# Neural-network predictions for materials that may not exist

[ML-r2SCAN with HSE06 band edges] cubic CaO (Fm-3m, no. 225), Ni atom occupying a Ca lattice site (remark: further charges may be stable): transition level above valence band (0/-1) = 3.85 eV